Properties predicted by machine learning for known or invented materials:

formula, symmetry, case, method, result
Sm2Ga2Te, No. 166, "paired Ga-on-Te and Te-on-Ga antisites, charge: 0", ML-r²SCAN+rVV10, formation energy of a pair of neighbouring anti-site defects 2.02 eV
Ba6Ta3Ni9Ag2Rh, No. 14, -, ML-r2SCAN, E_f -0.13 eV/atom
ScBO3, No. 167, (01-12) facet, ML-r2SCAN, surface formation energy 1.10 J m-2
Y2GeO5, No. 15, -, ML-r2SCAN, ε∞ 3.41